The following values are all machine-learning estimates of the named functional's results, rather than calculations or measurements. Some random noise has been added.

For substitutional beryllium on the Si site at the junction of Ta$_{3}$Au and Si (110) (remark: an idealized interface), we find the ML-r²SCAN segregation energy (best interface site versus semiconductor bulk, negative values favour pile-up) to be -2.7 eV.
Within the ML-r2SCAN+rVV10 approximation, the relaxed adhesion energy (work per area to split the interface, minimized over which surface keeps the impurity) for the Mg (0001)/LaB$_{6}$ (111) interface after the addition of 2.5e14 fluorine atoms per square centimetre (remark: this method has passed no lab check, and failed one on pairs that react) takes the value about 1.2 J/m^2.
For reference, the ML-r²SCAN relaxed work of separation (impurity left on the energetically preferred surface) for Co (0001) on TiO2-terminated SrTiO$_{3}$ (001) with an amount of hydrogen equivalent to 1/4 ML trapped beneath the film (remark: not checked against measurements) is 1.01 J/m^2.
As for the vanadium interstitial at the interface of Si (001) with an overlayer of amorphous AlO$_{1.29}$N$_{0.14}$ (remark: an idealized interface; a learned potential made the glass), the interface segregation energy (referenced to the dopant inside the semiconductor, negative if the best interface site attracts it) with ML-r²SCAN comes out at about 0.2 eV.
According to ML-HSE, the binding energy for neutral pair from neutral constituents (isolated defects minus complex) for a strontium-on-silicon substitution adjacent to interstitial fluorine in zincblende Si0.5Ge0.5 (an ordered alloy) equals 1.8 eV.
